Estimates for ideal, clean interfaces

{"formula": "Ce(001) on top of wurtzite-type BeO(11−20)", "xc": "surrogate r²SCAN+rVV10", "remark": "this method failed a lab check: a work of adhesion's change between two substrates", "W_sep [J/m^2]": 1.3}
{"formula": "MgF2(110) [P42/mnm] on Si3N4(11-20) [P63/m]", "xc": "surrogate r²SCAN+rVV10", "W_sep [J/m^2]": 1.6}